Estimated by a model fitted to DFT

1. Hf0.5Zr0.5O2 in hafnia's polar orthorhombic form, with Hf and Zr in alternate (001) planes, Al_Hf-Ge_Zr pair: ML-HSE06 reaction energy gain for Al_Hf(0) + Ge_Zr(0) → Al_Hf–Ge_Zr(0) 0.36 eV
2. monoclinic ZrO2 in P21/c, complex of Fe on the Zr site and an extra, interstitial H atom: estimated HSE06 binding energy (positive if they attract) (between neutral defects) 4.3 eV